We take the ML-estimated c lattice parameter of tetragonal Cs2SrH4 (space group P4_2/mnm) to be 11.29 angstroms.